In place of calculations or measurements, all entries below give a machine-learned model's estimate of what the named method would yield. Some random noise has been added.

For an Ag interstitial complexed with a P-for-Hf substitution (Ag_i–P_Hf) in hafnium zirconate (HfZrO4) (Pc, an ordered alloy), the ML-predicted DFT-HSE06 binding energy (neutral pair from neutral constituents, > 0 is attractive) is 2.08 eV.
The pair binding energy (neutral charge states, negative if unbound) obtained with ML-predicted DFT-HSE06 for a pair of adjacent defects in single-layer MoSe₂ comprising substitutional carbon on the Se site and the Zn_Mo substitutional defect is about 1.5 eV.
Question: For Sc on Ti's site next to W on Sr's site in tetragonal SrTiO3 (I4/mcm), what is the pairing energy (> 0 is attractive) for neutral pair from neutral constituents in ML-predicted DFT-HSE06? Answer: 3.3 eV.
The ML-predicted DFT-HSE06 number for the binding energy E_b (neutral pair from neutral constituents, positive if bound) of the copper-tantalum pair (Cu(Zr)–Ta(Hf)) in ordered Hf0.5Zr0.5O2 (Pc, #7, alloy in an ordered configuration) is 3.6 eV.
For interstitial ruthenium neighboring interstitial tantalum (Ruᵢ–Taᵢ) in B3 aluminum arsenide, the association energy (neutral defects, isolated defects minus complex) expected from ML-predicted DFT-HSE06 is 1.4 eV.
Density functional theory with ML-predicted DFT-HSE06 puts the binding energy of the complex for neutral pair from neutral constituents (positive means attraction) for O-site H adjacent to Ti-site Pt in anatase (titanium dioxide) at 1.6 eV.
The ML-predicted DFT-HSE06 result for the defect binding energy (pair and separate parts all uncharged, positive means bound) of an added nickel atom on top of the layer with silicon substituting for W as its nearest neighbour in single-layer WSe₂ is about 3.46 eV.
Estimated pair binding energy for neutral pair from neutral constituents (> 0 is attractive) for the titanium interstitial adjacent to a chlorine-on-sulfur substitution (Ti<sub>i</sub>–Cl<sub>S</sub>) in zincblende zinc(II) sulfide (ML-predicted DFT-HSE06): 0.71 eV.
If ML-predicted DFT-HSE06 is used for a Ni substitutional on In paired with a Sc interstitial defect (Ni(In)–Scᵢ) in CuAu-I ordered GaInAs₂ (P4̄m2, #115, ordered arrangement of the alloy atoms), the resulting pairing energy (neutral pair from neutral constituents, positive = bound) is about 1.23 eV.
ML-predicted DFT-HSE06 | the complex formed by Zr on the Ti site and a Sr vacancy in antiferrodistortive strontium titanate | binding energy of the complex for neutral pair from neutral constituents (> 0 is attractive) | -0.1 eV
Note on a F_O-Cl_i pair in rutile titania: complex binding energy for neutral pair from neutral constituents (positive means attraction) with ML-predicted DFT-HSE06 is about 2.4 eV.
If you need the pair binding energy (energy of the isolated neutral defects minus that of the neutral pair) for single-layer MoTe₂ with the Bi_Mo substitutional defect sitting right next to bismuth at a site normally held by Mo, ML-predicted DFT-HSE06 gives about 0.6 eV.
This section concerns a pair made of silicon-site copper and a fluorine interstitial (Cu_Si–F_i) in sinoite (N2OSi2), whose E_bind (> 0 is attractive) for neutral pair from neutral constituents in ML-predicted DFT-HSE06 is 2.02 eV.
